ML estimates for real and hypothetical materials (not first-principles results)

| formula | symmetry | system | theory | remark | result |
|---|---|---|---|---|---|
| YRh2GaGe | I4mm | (103) surface plane | ML-r2SCAN | - | work function 4.2 eV |
| α-trimagnesium diantimonide | - | Cu_Mg defect | ML-HSE06 | further charges may be stable | (0/-) acceptor level above the valence band 0.0 eV |
| orthorhombic SrSn (010)/cubic Li2Te (111) | - | - | ML-r2SCAN+rVV10 with HSE06 band edges | this method failed a lab check | Schottky barrier Φn 0.6 eV |
| BaTiV2O8 | C2/m | - | ML-r2SCAN | - | effective hole mass 2.5 m₀ |
| Zn2Cd3Co2Se3S4 | P1 | - | ML-r2SCAN | - | r2SCAN-calculated ε_inf 6.8 |
| CaTiO3 | R3c | interstitial Ti, in the growth that favours it most | ML-r2SCAN with HSE06 band edges | further charges may be stable | E_form (EF at midgap) -2.5 eV |
| strontium indium oxide | P21/c | - | ML-r2SCAN | - | electronic dielectric constant 4.2 |
| BaGeTeO6 | P312 | Te_Ge defect | ML-r2SCAN with HSE06 band edges | further charges may be stable | (+/0) donor level above the valence band 3.2 eV |
| Cd4ZnTe5 | R3m | neutral V_Zn defect, Zn-rich | ML-r2SCAN+rVV10 | - | E_form 2.5 eV |
| C8H4F4N2O | P-1 | at 300 K | ML-r2SCAN | - | lattice contribution to thermal conductivity in the isotopically pure limit 1.7 W m⁻¹ K⁻¹ |
| strontium hafnium selenide | Pnma | - | ML-G0W0 with spin-orbit coupling | - | estimated bandgap 1.5 eV |
| In2NbO5 | Cmm2 | - | ML-HSE06 | - | estimated bandgap 1.6 eV |
| Ba6Bi21As7 | P21/c | - | ML-HSEsol | - | estimated bandgap 0.1 eV |
| amorphous SiO2/HfO2 gate stack with SrO_x dipole layer | - | - | ML-r2SCAN | a learned potential made the glass; this method failed a lab check; the HfO2 is largely crystalline | Vth change -1.15 V |
| Rb2MgThSe4 | P2/m | - | ML-r2SCAN | - | average electron effective mass 0.8 m₀ |
| Ba2MgPoO6 | Fm-3m | La on Ba's site | ML-r2SCAN with HSE06 band edges | further charges may be stable | (+/0) donor level above the valence band 1.9 eV |